All values below are estimates from a machine-learned model of what the named method would give, not calculations or measurements. Some random noise has been added.

With exchange and correlation described by surrogate r2SCAN+rVV10, the relaxed film-substrate work of separation for the Ru(0001)/zircon-type YVO4(100) junction incorporating 7.9 O atoms per square nanometre (remark: this method failed a lab check: a work of adhesion's change between two substrates) is 0.6 J/m².
The surrogate r2SCAN prediction for the film-substrate work of separation (including relaxation, with the impurity remaining on the surface where it is more stable) of the Pt(001)/tetragonal zirconia-type HfO2(101) interface after the addition of 10.0 atoms/nm² of O (remark: not checked against measurements) is about 0.59 J/m2.
For a single Al interstitial directly beside the W_i defect in SiGe, ordered as zinc blende (the real alloy is random), the surrogate HSE06 binding energy (drop in energy from two distant neutral defects to one neutral pair) is 1.1 eV.
Surrogate r2SCAN+rVV10 predicts the relaxed separation work for the Ru(0001)/LiF(001) (rock salt structure) interface after the addition of N at a dose of 5.8e14 cm^-2 (remark: this method failed a lab check: a work of adhesion's change between two substrates) to be 0.3 J/m2.
With the surrogate HSE06 functional, the binding energy (drop in energy from two distant neutral defects to one neutral pair) for diamond with the Mo interstitial sitting right next to the Zn_C substitutional defect works out to 5.5 eV.
Within the surrogate HSE06 approximation, the binding energy (cost of moving the two defects far apart, all species neutral) for Na on the Si sublattice directly beside one Ni atom in an interstitial position in SiGe, ordered as zinc blende (the real alloy is random) takes the value about 2.4 eV.
Evaluating the relaxed separation work (lower of the values for leaving the impurity on the film or on the substrate) for RuO2(101) (rutile structure) covered first with H at a dose of 7.2e14 cm^-2 and then with Au(111) (remark: not checked against measurements) with surrogate r2SCAN gives about 0.3 J/m2.
Q: What is the surrogate r2SCAN segregation energy (negative when the best interface site is more stable than a site inside the semiconductor) for a single Zr interstitial at an interface site in the Gd3Si5 (AlB2 type with ordered vacancies)/Ge(111) stack (remark: an idealized interface)? A: about -3.10 eV.
The table lists the surrogate HSE06 binding energy (separated minus paired, all defects neutral) for one C atom in an interstitial position and F occupying one O site side by side in LaAlO3 (R-3c) as 2.7 eV.
The entry for TiAl(101) on ZrO2-ended cubic perovskite-type BaZrO3(001) with S at 0.92 monolayer coverage where the two meet (remark: this method failed a lab check: a work of adhesion's change between two substrates) records the surrogate r2SCAN+rVV10 relaxed separation work (lower of the values for leaving the impurity on the film or on the substrate) as 0.4 J/m².
At the surrogate HSE06 level, the binding energy (energy released when two neutral defects form a neutral pair) for P at a site normally held by N next to a single Zr interstitial in wurtzite GaN is about 0.72 eV.
According to surrogate HSE06, the pairwise binding energy for P at a site normally held by O directly beside the Co_i defect in monoclinic ZrO2 (remark: all defects neutral) equals about 2.6 eV.
We consider one Cl atom in place of a host F atom adjacent to an interstitial H atom in CaF2, for which the surrogate HSE06 binding energy (cost of moving the two defects far apart, all species neutral) is -0.5 eV.
If you need the interface segregation energy (lowest-energy interface site minus semiconductor bulk site) for Sn on a host lattice site placed at the Yb3Si5 (AlB2 type with ordered vacancies)-on-SiGe(001) interface (remark: an idealized interface), surrogate r2SCAN gives 0.1 eV.
The film-substrate work of separation (including relaxation, with the impurity remaining on the surface where it is more stable) for the Ag(111)/rock salt-type ZrN(001) interface with 14.3 atoms/nm² of N (remark: this method has passed no lab check, and failed one on pairs that react), according to surrogate r2SCAN+rVV10, is 0.6 J/m2.
With surrogate HSE06, the neutral-interstitial binding energy for the defect in Si (Fd-3m) made by adding an interstitial Ag atom to a dopant-vacancy complex of composition GeV is 4.6 eV.
Note that the surrogate HSE06 complex binding energy (sum of the two neutral formation energies minus that of the neutral pair) for a complex of As at a site normally held by S and an interstitial O atom at nearest-neighbour separation in MoS2 (P63/mmc) is 0.60 eV.
The short answer is that the surrogate HSE06 binding energy for the 1NN complex of interstitial C with Se substituting for As in zinc-blende BAs (remark: all defects neutral) is 0.8 eV.
